Estimated by a model fitted to DFT

{"formula": "Pm-3m LaCd(110) on P63/mmc Ti2GaN(0001)", "xc": "ML-r2SCAN+rVV10", "work of separation per unit area [J/m²]": 2.84}
{"formula": "Pm-3m LaZn(110) on Pnma CoB(210)", "xc": "ML-r2SCAN+rVV10", "work of separation per unit area [J/m²]": 3.2}